junction between β-(InxGa1−x)2O3 (x = 0.125) and β-(AlxIn1−x)2O3 (x = 0.75), strained to β-Al0.25Ga1.75O3 (010) by an ML model of a dielectric-dependent hybrid with spin–orbit coupling (remark: this method failed a lab check) => valence band offset (β-In0.25Ga1.75O3 relative to β-Al1.5In0.5O3) 0.20 eV